Machine-learning estimates for possibly hypothetical materials (not simulated directly).

Cu3K2O4 [C2/m], (100) surface plane by ML-r2SCAN+U -> E_vac − E_VBM 1.58 eV
AlTiTa3C3 [R3m], neutral vacancy on the C sublattice (VC), C-rich by ML-r²SCAN -> energy of formation 1.62 eV